Surrogate-model predictions

Nb$_{3}$Sn(111)/cubic C(111) interface | ML-r²SCAN+rVV10 (remark: this method failed a lab check: work of separation) | ideal work of separation: 4.9 J m⁻²
P-62m Pd2Si(10-10) on P63/mmc Ru(0001) | ML-r²SCAN+rVV10 | ideal work of separation: 3.92 J m⁻²
P-6m2 GaSe(0001) on Fm-3m Cs2TeBr6(111) | ML-r²SCAN+rVV10 | ideal work of separation: 0.22 J m⁻²
SrNb$_{4}$O$_{6}$(001)/ScAl$_{3}$(100) interface | ML-r²SCAN+rVV10 | ideal work of separation: 1.83 J m⁻²
KMgH$_{3}$(110)/AlGaAs$_{2}$(112) [zincblende (110)] interface | ML-r²SCAN+rVV10 | ideal work of separation: 1.17 J m⁻²
Cu(001) on ZrO2(110) (polar orthorhombic hafnia structure) | ML-r²SCAN+rVV10 (remark: this method failed a lab check: a work of adhesion's change between two substrates) | ideal work of separation: 1.45 J m⁻²
BaAg$_{5}$(10-10)/Mg(10-11) interface | ML-r²SCAN+rVV10 | ideal work of separation: 1.7 J m⁻²
interface between Sb(0001) and MgWO$_{4}$(−111) | ML-r²SCAN+rVV10 (remark: this method failed a lab check: a work of adhesion's change between two substrates) | ideal work of separation: 0.29 J m⁻²
ScSi(010)/MoO$_{3}$(100) interface | ML-r²SCAN+rVV10 (remark: this method failed a lab check: work of separation) | ideal work of separation: 2.58 J m⁻²
P6/mmm ThNi2(0001) on Pm-3m CsPbF3(100) | ML-r²SCAN+rVV10 (remark: this method failed a lab check: work of separation) | ideal work of separation: 1.88 J m⁻²
V$_{3}$Sb(100)/BaMoO$_{3}$(100) interface | ML-r²SCAN+rVV10 | ideal work of separation: 3.18 J m⁻²
Cmcm VB(010) on P-3m1 CaMg2As2(10-11) | ML-r²SCAN+rVV10 (remark: this method failed a lab check: work of separation) | ideal work of separation: 1.76 J m⁻²
monoclinic HfZrO$_{4}$(102) [ferroelectric hafnia (210)]/hexagonal GaN(11-20) interface | ML-r²SCAN+rVV10 | ideal work of separation: 1.64 J m⁻²
LiZnN(110)/ZnWO$_{4}$(010) interface | ML-r²SCAN+rVV10 | ideal work of separation: 1.09 J m⁻²
Fddd Sc2Se3(001) on P-4m2 InGaSb2(100) [zincblende (110)] | ML-r²SCAN+rVV10 | ideal work of separation: 0.47 J m⁻²
TaB$_{2}$(10-11)/Pt$_{2}$B(10-10) interface | ML-r²SCAN+rVV10 | ideal work of separation: 3.11 J m⁻²